Formula; Space group; Method; Hole DOS mass mdh [m_e]
U3H16V2N2O8; C2/c; ML-r2SCAN+rVV10; 15.3
NaBi2US6; R3; ML-r2SCAN+rVV10; 17.3
ScBrCl; No. 31; ML-r2SCAN+U+rVV10; 4.3
disilver selenide; No. 224; ML-DFT (r2SCAN); 2.75
lanthanum tungsten nitride; No. 40; ML-DFT (r2SCAN); 2.44
LiPoO₂Cl; No. 11; ML-DFT (r2SCAN); 4.2
manganese(II) pyrovanadate; No. 14; ML-r2SCAN+U; 6.1
NiGa₂HfO₆; No. 33; ML-r2SCAN+U; 11.8
Bi₆PoO₁₂; No. 148; ML-DFT (r2SCAN); 4.6
Y₈Al₇SbO₂₄; No. 2; ML-DFT (r2SCAN); 6.4
MgGaF₅; No. 71; ML-DFT (r2SCAN); 7.9
KCrVI6; P312; ML-r2SCAN+U+rVV10; 5.7
Na₃Ag₅I₈; No. 166; ML-r2SCAN+rVV10; 2.23
Zn30MnFeO32; Pmmm; ML-r2SCAN+U; 7.0
C₆H₁₀As₄; No. 14; ML-r2SCAN+rVV10; 3.81
CaTlPtBr2Cl3; P21/m; ML-r2SCAN+rVV10; 3.77
gallium(III) fluoride; No. 87; ML-DFT (r2SCAN); 19.4
Sr₃PoO₄Br₂; No. 38; ML-r2SCAN+rVV10; 6.2
VIrSn; No. 216; ML-DFT (r2SCAN); 4.2
Ge3Si2O(PO4)6; P-31c; ML-DFT (r2SCAN); 10.0
(C6H4O2)(C6Cl2F4); P-1; ML-r2SCAN+rVV10; 6.2
Li2AgSbS4; I-42m; ML-DFT (r2SCAN); 3.47
BiGaGe₂O₇; No. 14; ML-DFT (r2SCAN); 3.60
InTi2Cl6; P-1; ML-r2SCAN+U+rVV10; 5.7